Estimated by a model fitted to DFT

monoclinic HfO2 (P21/c), P on Hf's site next to Si on O's site / ML-HSE06 hybrid DFT (remark: shallow levels aren't counted) / (-/3-) charge transition level above the VBM 4.85 eV
4H-silicon carbide, missing C atom neighboring substitutional P on the C site / surrogate HSE06 hybrid DFT / E_bind (positive means attraction) for P_C⁺ + v_C⁻ → (P_C–v_C)⁰ 1.39 eV